Values estimated by a neural network for materials that may not exist (not first-principles results)

ML-DFT-r2SCAN run on Ge₃O₁₂Sb₄ (space group I4̄3d), at 300 kelvin finished: isotopically pure lattice thermal conductivity = 2.6 W/(m K)
ML-DFT-r2SCAN run on Al₄C₂Li₄Nb₄O₂₅W (space group P1) finished: static dielectric constant = 17
ML-r2SCAN+rVV10 with HSE06 band edges run on film of cubic AlSb (110) on antifluorite Na₂Te (111), fit 2 finished: valence offset (film less substrate) = 0.6 eV
ML-r2SCAN on a learned potential's paths run on O₄ScV (space group P2/c), Sc vacancy diffusion, ion charge: 3, path: the easiest finished: migration barrier = 2.0 eV
ML-r2SCAN+rVV10 run on a-Nb-Te-Si-W-O (cation ratio Nb:Te:Si:W = 43:34:13:10) (remark: a learned potential made the glass) finished: Young's modulus = 56 GPa
ML-DFT-r2SCAN run on Ir2Pd7Sb (space group P4/nmm), (113) surface finished: surface energy = 1.5 J/m²
ML-DFT-HSE06 run on F₅FeK₂ (space group C2/m) finished: electronic permittivity = 2.1
ML-r2SCAN+rVV10 run on a-Al₂₁.₇Si₂₀.₈O₂₄.₁N₃₃.₃ (remark: a learned potential made the glass) finished: density = 3.0 g/cm³
ML-r2SCAN+rVV10 run on Fe (110) deposited on Ta-terminated Ta₂B (001) (remark: this method failed a lab check) finished: work of separation = 5.0 J/m²
ML-r2SCAN+rVV10 run on C₂₂Li₁₈N₂O₄ (space group C2/m) finished: formation energy = -0.6 eV per atom
ML-DFT-r2SCAN run on amorphous Al₂O₃–FeHf interface (remark: a learned potential made the glass; this method failed a lab check) finished: effective work function = 3.7 eV
ML-DFT-r2SCAN run on amorphous Mo63Si37 oxide (remark: a learned potential made the glass) finished: static dielectric constant = 8
ML-DFT-HSE06 run on As₆Bi₁₆GdInTe₁₈ (space group P1) finished: formation energy = -0.2 eV per atom
ML-DFT-r2SCAN run on amorphous SiO2/HfO2 with an oxide layer of 75% Pb and 25% Cs (remark: a learned potential made the glass; this method failed a lab check; the HfO2 is largely crystalline) finished: threshold shift = -1.33 V
ML-r2SCAN+rVV10 with HSE06 band edges run on film of cubic AgBr (100) on trigonal SiO₂ (101̄0) finished: valence offset (film less substrate) = 2.8 eV
ML-r2SCAN with HSE06 band edges run on Nb₃Ga₂/InGaP₂ (001) (remark: this method failed a lab check) finished: electron barrier = 0.8 eV
ML-r2SCAN+rVV10 with HSE06 band edges run on P63/mmc BN(0001) on R-3m NaHF2(01-12) finished: valence offset (film less substrate) = 3.4 eV
ML-DFT-r2SCAN run on amorphous P39Zr33Si28 oxynitride with 36% N (remark: a learned potential made the glass) finished: static dielectric constant = 11
ML-r2SCAN+U run on Ra2TiPuO6 (space group Fm-3m) finished: hole mass = 4 m_e
ML-PBEsol+U run on KRbCu2F6 (space group P-42m) finished: static dielectric constant = 8
ML-HSE06 + spin-orbit coupling run on GaAs₀.₅₆₂₅Sb₀.₄₃₇₅/Al₀.₄₃₇₅Ga₀.₅₆₂₅As heterojunction, (001) orientation, at the in-plane lattice constant of GaAs (remark: this method failed a lab check) finished: hole barrier from the first layer into the second = 0.9 eV
ML-DFT-r2SCAN run on FeSi₇Zr₁₆ (space group I422) finished: shear modulus = 73 GPa
ML-DFT-r2SCAN run on Sr solute in Co at 550 K finished: free energy of segregation to grain boundaries = -2.0 eV
ML-r2SCAN+rVV10 with HSE06 band edges run on Pt₃Sn (111)/MoSe₂ monolayer junction (remark: this method failed a lab check) finished: electron barrier = 0.8 eV